Estimates, from a fitted model

# ML-estimated thermal conductivity [W/(m K)]; ML-estimated Young's modulus [GPa]
SrSc2Cd2Te6, 0.74 46.3
Ag3FeP7, 1.93 124
Ca0.5Ce0.5NiIn2, 19.9 88
CuTlF5, 1.47 49.3
In2P2BAs, 5.8 107
Cs2KFe3F12, 1.78 50
Na4Sc2Zn4Ge2O13, 2.87 101
NaErSi2O6, 3.28 134